Compound	Functional	ΔG_seg at grain boundaries [eV]
Al solute in Au at 400 K	ML-r²SCAN	-0.28